Crystal & Symmetry & Method & Total solar absorptance of an opaque surface [%] \\
\hline
Y3Si7B2 & R-3m & ML-DFT-r2SCAN & 39.5 \\
Cu₄Au₅Ge & C2/m & ML-DFT-r2SCAN & 25.1 \\
Y₅Sr₄Rh & P4/mmm & ML-DFT-r2SCAN & 42.9 \\
SrNi₄Sb₁₂ & Im3̄ & ML-DFT-r2SCAN & 37.7 \\
WTe7 & P-6m2 & ML-DFT-r2SCAN & 47.6 \\
La4NdTe5 & Cc & ML-r2SCAN+rVV10 & 53.0 \\
NaRh₅P₂ & Immm & ML-DFT-r2SCAN & 39.6 \\
Ta₉As₆IrS₇ & Pmma & ML-DFT-r2SCAN & 54.5 \\
Hf₂ZrPt₄Ga₃ & P4̄m2 & ML-DFT-r2SCAN & 49.0 \\
ScAgSn & P-6m2 & ML-DFT-r2SCAN & 48.1 \\
Be₅AuZn₄ & P4/mmm & ML-DFT-r2SCAN & 26.7 \\
TaCoNi₂ & Pmmn & ML-DFT-r2SCAN & 41.4 \\
Ge₅VNi₄ & P4/mmm & ML-DFT-r2SCAN & 41.4 \\
AuSiPd₆ & P4/mmm & ML-DFT-r2SCAN & 34.1 \\
La₂Ti₂V₅Ir₇Rh₂ & I4̄ & ML-DFT-r2SCAN & 40.6 \\
Ta₂Pd₃CuGa₂ & P3m1 & ML-DFT-r2SCAN & 47.9 \\
Hf₄Sc₄Te₂C₃SeN & P4mm & ML-DFT-r2SCAN & 55.2 \\
La₄Cu₂PdSe₄S₂ & P2/m & ML-r2SCAN+rVV10 & 68.9 \\
LaPdFeAs₂ & P4/nmm & ML-DFT-r2SCAN & 49.8 \\
Ca₂Au₃Ga₂ & Cmcm & ML-DFT-r2SCAN & 35.8 \\
BaIn₂CoRh & P4/mmm & ML-DFT-r2SCAN & 48.8 \\
Na₂HfAlN & P4/mmm & ML-DFT-r2SCAN & 49.8 \\
Zr₁₀Mn₂ZnNi₂Ge₆ & R3m & ML-DFT-r2SCAN & 46.7 \\
VCrFeCo₃ & P3m1 & ML-DFT-r2SCAN & 39.4 \\
Ba3Pd7Sb2 & R-3m & ML-DFT-r2SCAN & 49.3 \\
NiIr₂Ga₃ & P4/mmm & ML-DFT-r2SCAN & 43.3 \\
Y2ZrPt4Si3 & P-4m2 & ML-DFT-r2SCAN & 51.0 \\
Zr₂Ir₃Sn₂ & R3̄m & ML-DFT-r2SCAN & 52.8 \\
DyIn₂Ga₃Ni & R3̄m & ML-DFT-r2SCAN & 34.9 \\
SrYLa₂ & P4/mmm & ML-DFT-r2SCAN & 38.1 \\
CaPdAlSi2 & I-4m2 & ML-DFT-r2SCAN & 50.6 \\
TaSb₂Se₃O₃ & P2₁2₁2 & ML-r2SCAN+rVV10 & 68.7 \\